Te (No. 225), dilute S impurity | ML-r²SCAN | solution energy E$_{sol}$ (elemental solute reference): 0.23 eV
ZrZnGa$_6$ (No. 65) | ML-r²SCAN | shear elastic modulus: 35.0 GPa
Ba$_2$Pd$_4$Si$_3$P (No. 115) | ML-r²SCAN | Drude plasma energy ħΩ_p: 4.14 eV
amorphous Mg52Al44S4 oxide | ML-r²SCAN (remark: a learned potential made the glass) | formation energy per atom (ΔE$_f$): -2.97 eV atom⁻¹
single-layer GaS on a Bi(0001) electrode | ML-r²SCAN+rVV10 | unrelaxed W$_{sep}$: 0.21 J/m²
Fe in Cu at 800 K | ML-r²SCAN | free energy of grain boundary segregation: -0.14 eV
FeTiOSe$_2$Cl (No. 164) | ML-r²SCAN+D4 | bulk modulus B$_0$: 35.7 GPa
Zn on SiGe(110) | ML-r²SCAN with HSE06 band edges (remark: this method failed a lab check) | n-type SBH: 0.81 eV
In0.1875Ga0.8125As0.6875Sb0.3125/In0.3125Al0.6875As0.875P0.125 on InP(001) | ML-HSE06 + SOC (remark: this method failed a lab check) | hole barrier from the first layer into the second layer: 0.63 eV
amorphous Zn-Ga-Ge-O (cation ratio Zn:Ga:Ge = 80:12:8) | ML-r²SCAN+rVV10 (remark: a learned potential made the glass) | elastic modulus: 89 GPa
BaZr2Ga6Au4 (P4/mmm), (113) surface | ML-PBEsol | electron work function: 3.86 eV
BaTi$_2$Al$_2$Zn$_2$GeN$_8$ (No. 2) | ML-r²SCAN | average electron effective mass: 2.02 mₑ
Al$_x$Ga$_{1-x}$As (x = 0.25)/Al$_x$Ga$_{1-x}$As (x = 0.0625) heterojunction, (001) orientation, at the in-plane lattice constant of GaAs | ML-HSE06 + SOC (remark: this method failed a lab check) | electron barrier from the first layer into the second layer: -0.15 eV
LiYAsH (No. 129) | ML-r²SCAN+rVV10 | bulk modulus B$_0$: 70 GPa
GaN covered by a-AlO$_{0.91}$N$_{0.39}$ | ML-r²SCAN with hybrid band edges (remark: a learned potential made the glass; this method failed a lab check) | conduction-band offset ΔE$_c$ (insulator relative to the semiconductor): 1.99 eV
Nb(110) coating on MgTiO$_3$(0001) | ML-r²SCAN+rVV10 (remark: this method failed a lab check) | reversible work per unit area to separate the interface into two free surfaces: 1.81 J/m²
stack of two CuTe$_2$I monolayers | ML-r²SCAN+rVV10 (remark: this method failed a lab check) | energy per unit area required to separate the layers: 0.301 J/m²
Zn$_3$Zr$_2$O$_7$ (No. 139) | ML-r²SCAN | effective mass (holes): 1.62 mₑ
Pt$_{35}$SiS$_{36}$ (No. 25) | ML-HSE06 | estimated bandgap: 1.03 eV
GaTi$_2$O$_6$ (No. 8) | ML-r²SCAN+U | effective mass (holes): 4.4 mₑ
Y$_6$Ga$_2$Al (001) surface (No. 62) | ML-r²SCAN | electron work function: 3.16 eV
amorphous gallium zirconium lead oxide (Ga$_{0.66}$Zr$_{0.19}$Pb$_{0.15}$O$_{1.52}$) | ML-r²SCAN+rVV10 (remark: a learned potential made the glass) | formation energy per atom (E$_{form}$): -2.31 eV atom⁻¹
P-3m1 Ho$_2$O$_2$Se(01-11)/Fm-3m ThO$_2$(110) heterostructure | ML-r²SCAN+rVV10 with HSE06 band edges (remark: 4f levels left out) | hole barrier from the film into the substrate: 2.39 eV
Mn$_5$Al$_2$CdBi$_2$O$_{14}$ (No. 157) | ML-HSE06 | high-frequency dielectric constant ε$_∞$: 4.83